Calculated results with some random noise added

We ran approximate HSE06 on a nearest-neighbor pair of La at a Hf site and an Al atom occupying a Hf site in polar orthorhombic HfO2 and found that its binding energy associated with Al_Hf(-1) + La_Hf(-1) → Al_Hf–La_Hf(-2) is 0 eV.
When a single La atom replacing Hf paired with the H_i defect at nearest-neighbour distance in HfZrO4 (space group Pc) (an ordered alloy) is calculated with approximate HSE06, the energy gain upon La_Hf(-1) + H_i(-1) → La_Hf–H_i(-2) is 0.2 eV.